Estimated by a model fitted to DFT

ML-estimated r²SCAN+rVV10 run on Pd (100)/SiS₂ (100) stack (remark: this method failed a lab check: work of separation) finished: W_sep = 1.44 J m⁻²
ML-estimated r²SCAN+rVV10 run on Im-3m V(111) on P42/nmc ZrO2(101) (remark: this method failed a lab check: work of separation) finished: W_sep = 2.38 J m⁻²
ML-estimated r²SCAN+rVV10 run on CuZn (110)/MnP-structured PdSi (011) (remark: this method has passed no lab check, and failed one on pairs that react) finished: W_sep = 2.32 J m⁻²
ML-estimated r²SCAN+rVV10 run on Pt (100)/Ti (0001) stack finished: W_sep = 6.73 J m⁻²
ML-estimated r²SCAN+rVV10 run on Cu₂HgGeS₄ (001)/Bi₂Al₄O₉ (001) stack finished: W_sep = 0.53 J m⁻²
ML-estimated r²SCAN+rVV10 run on P63/mmc MoTe2(0001) on Pnma PbBr2(001) finished: W_sep = 0.25 J m⁻²
ML-estimated r²SCAN+rVV10 run on P41212 SiO2(101) on P-3m1 HfSe2(0001) finished: W_sep = 1.15 J m⁻²
ML-estimated r²SCAN+rVV10 run on RhSi (100)/AgScO₂ (011̄2) stack (remark: this method failed a lab check: work of separation) finished: W_sep = 1.64 J m⁻²
ML-estimated r²SCAN+rVV10 run on HfH₂ (101)/Ca₃V₂O₈ (112̄) stack (remark: this method failed a lab check: work of separation) finished: W_sep = 1.34 J m⁻²
ML-estimated r²SCAN+rVV10 run on P21/c MoO2(010) on P4/mmm FeNi(101) finished: W_sep = 2.28 J m⁻²
ML-estimated r²SCAN+rVV10 run on TiAl (001)/YCu₅ (112̄1) stack finished: W_sep = 3.48 J m⁻²
ML-estimated r²SCAN+rVV10 run on Ni₃Sn₄ (001)/HoMg (110) stack finished: W_sep = 2.45 J m⁻²
ML-estimated r²SCAN+rVV10 run on P63/mcm Y5Si3(10-10) on P6/mmm FeSn(20-21) finished: W_sep = 2.54 J m⁻²
ML-estimated r²SCAN+rVV10 run on hexagonal MoS₂ (0001)/NiTiO₃ (0001) stack finished: W_sep = 0.64 J m⁻²
ML-estimated r²SCAN+rVV10 run on Ta₃AlC₂ (0001)/Ni₃S₂ (101̄1) stack finished: W_sep = 3.5 J m⁻²
ML-estimated r²SCAN+rVV10 run on Fe(110) on Sr-ended SrZrO3(101) (orthorhombic perovskite structure) (remark: this method failed a lab check: a work of adhesion's change between two substrates) finished: W_sep = 1.14 J m⁻²
ML-estimated r²SCAN+rVV10 run on P42/nmc HfO2(101) on R3m Sb2TeSe2(0001) finished: W_sep = 0.33 J m⁻²
ML-estimated r²SCAN+rVV10 run on Ta₂Ni (110)/Ir (111) stack finished: W_sep = 6.25 J m⁻²
ML-estimated r²SCAN+rVV10 run on Ta₂B (101)/BiFeO₃ (112̄0) stack (remark: this method failed a lab check: work of separation) finished: W_sep = 3.85 J m⁻²
ML-estimated r²SCAN+rVV10 run on TiW (100) [bcc (100)]/MgRh₂O₄ (110) stack (remark: this method failed a lab check: work of separation) finished: W_sep = 5.44 J m⁻²
ML-estimated r²SCAN+rVV10 run on Cu₃Sn (001)/Nb₄AlC₃ (0001) stack finished: W_sep = 3.47 J m⁻²
ML-estimated r²SCAN+rVV10 run on As (0001)/BeO₂H₂ (001) stack (remark: this method failed a lab check: work of separation) finished: W_sep = 0.23 J m⁻²
ML-estimated r²SCAN+rVV10 run on LaSn₃ (100)/CaIr₂P₂ (101̄0) stack (remark: this method failed a lab check: work of separation) finished: W_sep = 1.91 J m⁻²
ML-estimated r²SCAN+rVV10 run on Pnma SrIn2O4(100) on P63/mmc BN(0001) finished: W_sep = 0.37 J m⁻²
ML-estimated r²SCAN+rVV10 run on Cmcm ScSi(010) on Im-3m Li(100) finished: W_sep = 1.3 J m⁻²
ML-estimated r²SCAN+rVV10 run on InP (110)/Sr₂In₂O₅ (100) stack finished: W_sep = 2.28 J m⁻²
ML-estimated r²SCAN+rVV10 run on TiS₂ (0001)/AgCuS (010) stack finished: W_sep = 0.25 J m⁻²
ML-estimated r²SCAN+rVV10 run on Nb₃Au (100)/CaNb₂O₆ (010) stack (remark: this method failed a lab check: work of separation) finished: W_sep = 2.24 J m⁻²
ML-estimated r²SCAN+rVV10 run on Al (100)/ZnSb (100) stack (remark: this method failed a lab check: work of separation) finished: W_sep = 0.93 J m⁻²
ML-estimated r²SCAN+rVV10 run on CoSi₂ (110)/CsBr (110) stack (remark: this method failed a lab check: work of separation) finished: W_sep = 0.45 J m⁻²
ML-estimated r²SCAN+rVV10 run on Pnma PtGe(011) on R-3m NaLuS2(10-14) (remark: this method failed a lab check: work of separation) finished: W_sep = 0.68 J m⁻²
ML-estimated r²SCAN+rVV10 run on Pm-3m VRh3(110) on Fm-3m La(110) finished: W_sep = 4.44 J m⁻²